Predictions of a model fitted to DFT for possibly hypothetical materials (not calculations).

Task: estimate the ML-DFT-r2SCAN result for the (100) surface of Y3AlSi5ON10 (space group P2) (from the bulk band edges).
Answer: VBM depth below vacuum 5.1 eV

Q: What does ML-DFT-r2SCAN give for a (011) slab of AsPS5 (space group P2_12_12_1) (from the bulk band edges)?
A: The VBM depth below vacuum is 6.3 eV.

Q: What does ML-DFT-r2SCAN give for a (21-34) slab of La6MoO12 (space group R-3) (from the bulk band edges)?
A: The VBM depth below vacuum is 5.1 eV.

Q: What does ML-DFT-HSE06 give for a (100) slab of Sn3P4 (space group P-43m) (from the bulk band edges)?
A: The VBM depth below vacuum is 5.5 eV.

Q: What does ML-DFT-HSE06 give for a (10-12) slab of RbRhTe2 (space group P-3m1) (from the bulk band edges)?
A: The VBM depth below vacuum is 4.1 eV.

Q: What does ML-DFT-HSE06 give for the (100) surface of CsUIn3I4Cl6 (space group Pnma) (from the bulk band edges)?
A: The VBM depth below vacuum is 6.2 eV.

Task: estimate the ML-DFT-r2SCAN result for the (100) surface of BaZnGaF7 (space group P21/c) (from the bulk band edges).
Answer: VBM depth below vacuum 8.4 eV

Q: What does ML-DFT-HSE06 give for a (0001) slab of NaMg4P3 (space group R-3m) (from the bulk band edges)?
A: The VBM depth below vacuum is 3.2 eV.

Q: What does ML-DFT-HSE06 give for the (111) surface of Sc12SiO20 (space group I23) (from the bulk band edges)?
A: The VBM depth below vacuum is 7.4 eV.

Task: estimate the ML-r2SCAN+rVV10 result for the (010) surface of Ca4MnHgSe6 (space group P1) (from the bulk band edges).
Answer: VBM depth below vacuum 5.0 eV

Q: What does ML-DFT-HSE06 give for the (01-11) surface of RbGaHg3Cl6 (space group R3m) (from the bulk band edges)?
A: The VBM depth below vacuum is 6.9 eV.

Task: estimate the ML-DFT-HSE06 result for a (010) slab of RbRaSnClF4 (space group P1) (from the bulk band edges).
Answer: VBM depth below vacuum 6.1 eV

Q: What does ML-DFT-HSE06 give for a (110) slab of GaVO4 (space group C222_1) (from the bulk band edges)?
A: The VBM depth below vacuum is 9.7 eV.

Q: What does ML-DFT-r2SCAN give for a (010) slab of Cu2HfF8 (space group I222) (from the bulk band edges)?
A: The VBM depth below vacuum is 8.7 eV.

Q: What does ML-DFT-HSE06 give for a (0001) slab of NaSbO3 (space group R-3) (from the bulk band edges)?
A: The VBM depth below vacuum is 6.5 eV.

Task: estimate the ML-r2SCAN+rVV10 result for the (10-1) surface of Ga8P8H3Cl3 (space group C2/m) (from the bulk band edges).
Answer: VBM depth below vacuum 6.1 eV

Task: estimate the ML-DFT-HSE06 result for the (100) surface of Al3ScSe6 (space group P21/m) (from the bulk band edges).
Answer: VBM depth below vacuum 6.0 eV

Q: What does ML-DFT-r2SCAN give for a (001) slab of AgCd2AlSe4 (space group I-42m) (from the bulk band edges)?
A: The VBM depth below vacuum is 5.7 eV.

Q: What does ML-DFT-HSE06 give for a (0001) slab of As2Te3 (space group R-3m) (from the bulk band edges)?
A: The VBM depth below vacuum is 4.9 eV.

Q: What does ML-DFT-r2SCAN give for a (001) slab of BaPb2O3 (space group C2/c) (from the bulk band edges)?
A: The VBM depth below vacuum is 4.0 eV.

Q: What does ML-DFT-HSE06 give for a (100) slab of GdAlO3 (space group Pnma) (from the bulk band edges)?
A: The VBM depth below vacuum is 7.8 eV.

Q: What does ML-DFT-r2SCAN give for a (11-1) slab of AgAlGe2O6 (space group C2/c) (from the bulk band edges)?
A: The VBM depth below vacuum is 7.0 eV.

Q: What does ML-DFT-HSE06 give for a (010) slab of C8H8Cd2N16 (space group P2_1/c) (from the bulk band edges)?
A: The VBM depth below vacuum is 6.9 eV.

Task: estimate the ML-DFT-r2SCAN result for a (102) slab of ScZn2PN4 (space group I-42m) (from the bulk band edges).
Answer: VBM depth below vacuum 5.2 eV